However they are worded, all statements below give machine-learned estimates of the named method's results, not calculations or measurements. Some random noise has been added.

Within surrogate HSE06, the pair binding energy for interstitial vanadium directly beside Sn substituting for Ge in germanium (remark: all defects neutral) comes to 0.13 eV.
Density functional theory with surrogate r2SCAN puts the segregation energy (final minus initial energy as the dopant leaves the semiconductor interior for the best interface site) for Cu on Si(001) with a single Cl interstitial at the interface (remark: an idealized interface) at -1.7 eV.
In the case of TaN(110) (rock salt structure) covered first with Al impurities at 5.5e14 cm⁻² and then with Co(0001) (remark: not checked against measurements), the relaxed work of adhesion from surrogate r2SCAN is about 3.3 J/m2.
For Al(001) on TiSi2(001) (C49 structure) with 5.3 atoms of C per square nanometre trapped beneath the film (remark: this method has passed no lab check, and failed one on pairs that react), the relaxed work of separation (impurity left on the energetically preferred surface) expected from surrogate r2SCAN+rVV10 is 2.09 J/m².
Result for the 1NN complex of a vacancy on the O sublattice with Al substituting for Si in ZrSiO4 (I41/amd), surrogate HSE06 level, neutral complex binding energy: 3.48 eV.
